Estimates, from a fitted model

Re: ML-estimated bandgap of Ag1 Be1 Cs1 Ge1 S4
It's 3.06 eV.

Re: ML-estimated highest phonon frequency of O18 Sr9 W5
It's 679 wavenumbers.

Re: ML-estimated heat conductivity of B2 Ba1 Be2 F2 Hg1 O6
It's 2.54 W/mK.

Re: ML-estimated lattice constant a of SrCd0.6Cu0.4SF (P4/nmm)
It's 3.909 Å.